PtRhCrV (space group Pmmm) | ML-r²SCAN | maximum spin moment within an atomic sphere 2.68 μ_B